- CaRhBi2 (Cmcm), neutral Ca vacancy, Ca-rich: ML-r²SCAN energy of formation 2.5 eV
- Zn6SnO8 (P-1), neutral O vacancy, at the O-rich extreme: ML-r²SCAN energy of formation 3.9 eV
- YHf2Ga9 (P4/mmm), neutral Ga vacancy, at the Ga-rich extreme: ML-r²SCAN energy of formation 0.2 eV
- BiSbSe3 (P2/m), neutral Sb vacancy, at the Sb-rich extreme: ML-r²SCAN+rVV10 energy of formation 1.8 eV
- ordered Ba0.25Sr0.75TiO3 (I4mm), neutral Ba vacancy, at the Ba-rich extreme: ML-r²SCAN energy of formation 9.1 eV
- Ca3Ir4Al4 (I-43m), neutral Ir vacancy, at the Ir-rich extreme: ML-r²SCAN energy of formation 2.2 eV
- SrNi9O10 (P-1), neutral O vacancy, at the O-rich extreme: ML-r²SCAN energy of formation 3.9 eV
- Sr2ZrO4 (P21/c), neutral O vacancy, at the O-rich extreme: ML-HSE06 energy of formation 6.4 eV
- Ba2Cu2Al (R-3m), neutral Al vacancy, at the Al-rich extreme: ML-r²SCAN+rVV10 energy of formation 1.8 eV
- Tl2Ir2O7 (P3121), neutral O vacancy, O-rich: ML-r²SCAN energy of formation 1.6 eV
- SrY2Hf3O10 (P21/m), neutral Y vacancy, Y-rich: ML-r²SCAN energy of formation 13.7 eV
- La3Ag9Zn2 (R-3m), neutral La vacancy, La-rich: ML-r²SCAN energy of formation 2.5 eV